| compound | space group | system | theory | result |
|---|---|---|---|---|
| Si5Se4 | No. 87 | - | ML-DFT-r2SCAN | Pugh's ductility index (B/G) 1.8 |
| VW4Al | No. 12 | - | ML-DFT-r2SCAN | E_coh (SOC) 6.5 eV per atom |
| Pb2CdO4 | No. 88 | - | ML-r2SCAN shifted to the HSE06 gap | predicted absorption threshold measured from the band-gap energy 0.25 eV |
| CuCa2O3 | No. 12 | - | ML-r2SCAN and HSE06 | below-gap reflectance 0.12 |
| SrGa4Te7 | No. 12 | - | ML-r2SCAN+rVV10 shifted to the HSE06 gap | ideal solar cell efficiency η (thickness L = 0.5 μm, direct absorption) 20 % |
| SrAgIn4 | No. 63 | - | ML-DFT-r2SCAN | resistivity–mean free path product along the worst axis 25 ×10⁻¹⁶ Ω m² |
| BaPa2O6 (0001) surface | No. 162 | - | ML-DFT-r2SCAN | predicted electronic band gap of the surface 3.5 eV |
| Sr2PtP3 | No. 69 | - | ML-DFT-r2SCAN | resistivity–mean free path product along the worst axis 93 ×10⁻¹⁶ Ω m² |
| CaLa3Ga4 | P4/mmm | - | ML-DFT-r2SCAN | reflectance trough wavelength 691 nm |
| Ca2Tc3O8 | C2/m | - | ML-DFT-r2SCAN | mass density 5.0 g/cm^3 |
| Cr5Ir4Te | No. 12 | - | ML-r2SCAN+rVV10 | T_Debye 345 K |
| VFeCu2 | No. 123 | - | ML-DFT-r2SCAN | optical reflectivity R at 633 nm 60 % |
| VNi2B4 | No. 71 | - | ML-DFT-r2SCAN | single-crystal elastic constant C44 143 GPa |
| C18H4N2O4 | P21/c | - | ML-r2SCAN + spin-orbit coupling | spin-splitting energy ΔE (VB) 0.0 meV |
| In3CoO6 | No. 175 | - | ML-DFT-HSE06 | predicted minimum direct energy gap 3.3 eV |
| InTeCl (indium telluride chloride) | No. 58 | T = 300 K | ML-r2SCAN+rVV10 | κL at 100 nm grain size 1.1 W m-1 K-1 |